A fitted model's guesses for real and hypothetical materials (not first-principles results)

[ML-r2SCAN] Ti2Fe2Sr2InGa in P-4m2: molecular-field ordering temperature = 913 K